{"formula": "PdVO2(SeO3)F", "sg": "Pbca", "case": "Vac(O) defect", "xc": "ML-DFT-HSE06", "remark": "further charges may be stable", "trap level Et − Ev (0/+1) [eV]": 1.26}
{"formula": "ordered Ga0.5Al0.5As", "sg": "R3m", "case": "Mn(Al) defect", "xc": "ML-DD-RSH-CAM", "remark": "further charges may be stable", "trap level Et − Ev (0/+1) [eV]": 0.01}
{"formula": "Tb3Ga4H3S12", "sg": "P21/m", "case": "S(Tb) defect", "xc": "ML-DFT-HSE06", "remark": "further charges may be stable; 4f levels left out", "trap level Et − Ev (0/+1) [eV]": 1.02}
{"formula": "Al2S3", "sg": "I41/amd", "case": "F on S's site", "xc": "ML-DFT-HSE06", "remark": "further charges may be stable", "trap level Et − Ev (0/+1) [eV]": 2.55}
{"formula": "RbCu2VS4", "sg": "Ama2", "case": "Ba(Rb) defect", "xc": "ML-r2SCAN with HSE06 band edges", "remark": "further charges may be stable", "trap level Et − Ev (0/+1) [eV]": 1.49}
{"formula": "Cd2BeO3", "sg": "Imm2", "case": "Y(Cd) defect", "xc": "ML-DFT-HSE06", "remark": "further charges may be stable", "trap level Et − Ev (0/+1) [eV]": 1.90}
{"formula": "Hf3SiO8", "sg": "I-42m", "case": "Ni on Hf's site", "xc": "ML-r2SCAN with HSE06 band edges", "remark": "further charges may be stable", "trap level Et − Ev (0/+1) [eV]": 0.95}
{"formula": "FrCs2Ag3O3", "sg": "Cmcm", "case": "Ag(i) defect", "xc": "ML-DFT-HSE06", "remark": "further charges may be stable", "trap level Et − Ev (0/+1) [eV]": 1.40}
{"formula": "Ba5Bi4MoO13", "sg": "Pm", "case": "Ba(i) defect", "xc": "ML-DFT-HSE06", "remark": "further charges may be stable", "trap level Et − Ev (0/+1) [eV]": 1.34}
{"formula": "Mg3P2", "sg": "Ia-3", "case": "S on P's site", "xc": "ML-DFT-HSE06", "remark": "further charges may be stable", "trap level Et − Ev (0/+1) [eV]": 2.27}
{"formula": "Rb2SnP2", "sg": "Ibam", "case": "S(P) defect", "xc": "ML-DFT-HSE06", "remark": "further charges may be stable", "trap level Et − Ev (0/+1) [eV]": 1.34}
{"formula": "Cs2Sb3", "sg": "Cmc21", "case": "H(i) defect", "xc": "ML-r2SCAN+rVV10 with HSE06 band edges", "remark": "further charges may be stable", "trap level Et − Ev (0/+1) [eV]": 0.48}